Rough figures, taken from calculations and perturbed at random.

The approximate r2SCAN+rVV10 with HSE06 band edges data give the conduction band step from the bottom layer to the top layer for MoSe2 on InSe as 0.88 eV.
Evaluating the site energy when replacing aluminum in the interior of Al$_{0.25}$Ga$_{0.75}$As, with the main interface site taken as zero for the Be-on-Al or Be-on-Ga substitutional defect at the interface of Al$_{0.25}$Ga$_{0.75}$As on (001) GaAs (impurity sheet density 1.56×10¹⁴ cm⁻²) with approximate HSE06 gives about 0.0 eV.
For reference, the approximate r2SCAN segregation free energy at grain boundaries (ΔF$_{seg}$) for Ir in Ni at 900 K is about -0.2 eV.
Q: What is the approximate r2SCAN+rVV10 with HSE06 band edges valence band step from the top layer to the bottom layer for MoSeTe on BiClTe (remark: this method failed a lab check: barrier for holes)? A: about -0.99 eV.
For the [0 0 1] migration barrier for Ge$_{\mathrm{i}}$ migration in β-Ga$_{2}$O$_{3}$ (C2/m, q = +4) (remark: In r2SCAN a form with the displaced host atom further from the guest, or the host further rearranged, lies up to 0.1 eV below the lowest compact form), the approximate r2SCAN value is about 0.90 eV.
For reference, the approximate r2SCAN [0 1 0] migration barrier for Ge$_{\mathrm{i}}$ migration in ordered crystalline ZnGaInO$_{4}$ (P2/m, q = +4) (remark: In r2SCAN a form with the displaced host atom further from the guest, or the host further rearranged, lies up to 0.9 eV below the lowest compact form) is about 1.86 eV.
Approximate r2SCAN predicts the transition level ε(2+/+) measured from the VBM for S on P's site next to Si on In's site in zinc-blende InP (F-43m) to be about 1.19 eV.
